Q: What does ML-r2SCAN meta-GGA give for orthorhombic Y6PtCu2 (Immm)?
A: The transverse speed of sound is 1.92 km s⁻¹.

Task: estimate the ML-r2SCAN+rVV10 result for triclinic C18H12I4 (P-1).
Answer: transverse speed of sound 1.36 km s⁻¹

Q: What does ML-r2SCAN meta-GGA give for orthorhombic HfPdAg2 (Pmmn)?
A: The transverse speed of sound is 2.00 km s⁻¹.

Task: estimate the ML-r2SCAN+U result for trigonal Fe5In(AsO4)6 (P-31m).
Answer: transverse speed of sound 3.54 km s⁻¹

Q: What does ML-r2SCAN meta-GGA give for monoclinic Bi4Sb6Mo5S5 (P21/c)?
A: The transverse speed of sound is 2.27 km s⁻¹.

Task: estimate the ML-r2SCAN meta-GGA result for rhombohedral Ti8Ge3Se5 (R-3m).
Answer: transverse speed of sound 3.25 km s⁻¹

Task: estimate the ML-r2SCAN meta-GGA result for Ba3NbZnRh (P4/mmm).
Answer: transverse speed of sound 1.42 km s⁻¹

Task: estimate the ML-r2SCAN meta-GGA result for rhombohedral In6TeO12 (R-3).
Answer: transverse speed of sound 3.07 km s⁻¹

Task: estimate the ML-r2SCAN meta-GGA result for monoclinic Y5PdSe4 (C2/m).
Answer: transverse speed of sound 2.61 km s⁻¹

Q: What does ML-r2SCAN meta-GGA give for hexagonal Ti3Re4C5 (P63/mmc)?
A: The transverse speed of sound is 4.28 km s⁻¹.

Task: estimate the ML-r2SCAN+rVV10 result for Y2TeI2 (R-3m).
Answer: transverse speed of sound 1.48 km s⁻¹

Task: estimate the ML-r2SCAN meta-GGA result for orthorhombic Ti18Au3C6Se2O4F3 (Amm2).
Answer: transverse speed of sound 3.44 km s⁻¹